A fitted model's guesses (not simulated directly).

Calculations on BeBa4O5 [P21, #4] (at 300 kelvin) with ML-r²SCAN yield a heat-capacity-weighted anharmonic phonon linewidth as a percentage of frequency of 6.76.